Task: estimate the ML-r2SCAN+D3 result for a-Te$_{41}$Ge$_{21}$Sb$_{20}$As$_{11}$Se$_{7}$ (remark: a learned potential made the glass).
Answer: formation energy per atom 0.03 eV/atom

Q: What does ML-r2SCAN give for Ti$_{2}$BiAgO$_{6}$ [Pmc2$_{1}$]?
A: The electronic dielectric constant is 6.32.

Task: estimate the ML-r2SCAN+rVV10 result for Sc in dilute solid solution in Sb [R-3m].
Answer: solution energy relative to the elemental solute -0.68 eV

Task: estimate the ML-r2SCAN+rVV10 result for a cubic V$_{3}$Sn(110)/cubic CdS(110) junction (remark: this method failed a lab check).
Answer: separation work 3.05 J m-2